# A fitted model's guesses for possibly hypothetical materials (not calculations)

| Formula | Space group | Functional | Ionic dielectric constant |
|---|---|---|---|
| Ag2MgSiTe4 | I-42m | ML-r2SCAN and r2SCAN+rVV10 | 1.71 |
| BaCdO3Pd | C2/c | ML-DFT (r2SCAN) | 11.1 |
| Ca3Mn2O8 | Cmce | ML-r2SCAN+U and HSE06 | 9.0 |
| FeNiO7P2 | P1 | ML-PBEsol+U | 5.2 |
| ClF3Mo4O16Tb4 | P-1 | ML-DFT (r2SCAN) | 6.8 |
| Ca4CoO8Ta | Cmmm | ML-r2SCAN+U | 15.9 |
| Ca2O3Sr | I4/mmm | ML-r2SCAN and HSE06 | 14.1 |
| MnSe | P-4c2 | ML-r2SCAN and r2SCAN+rVV10 | 2.34 |
| AsLaMnO6 | P312 | ML-r2SCAN+U and HSE06 | 12.0 |
| PtP2O7 | P-1 | ML-r2SCAN and HSE06 | 2.43 |
| AlNbO4 | P1 | ML-DFT (r2SCAN) | 11.9 |
| CoC2O4·2H2O | C2/c | ML-r2SCAN+U and HSE06 | 2.41 |
| Ni3O8Si2Zn | P63/mmc | ML-DFT (r2SCAN) | 5.1 |
| BiCu2La3O8 | P21 | ML-r2SCAN+U and HSE06 | 22.5 |
| W3MoSe8 | P-6m2 | ML-r2SCAN and r2SCAN+rVV10 | 0.157 |
| AgBiGe2S6 | P-31c | ML-r2SCAN and r2SCAN+rVV10 | 11.1 |
| C2MgO6Ra | R-3m | ML-DFT (r2SCAN) | 6.6 |
| RbS2Sm | R-3m | ML-r2SCAN and r2SCAN+rVV10 | 6.8 |
| HfMoO8Y2 | P1 | ML-DFT (r2SCAN) | 14.5 |
| NiTa2F12 | P-1 | ML-r2SCAN+rVV10 and HSE06 | 2.75 |
| P3RuS9 | P-1 | ML-r2SCAN and HSE06 | 2.08 |
| SeSr3Te2 | P-3m1 | ML-r2SCAN and r2SCAN+rVV10 | 5.2 |
| CuF6Mn | P-1 | ML-r2SCAN+U and HSE06 | 3.30 |
| IK3O7Ta2 | P213 | ML-DFT (r2SCAN) | 6.5 |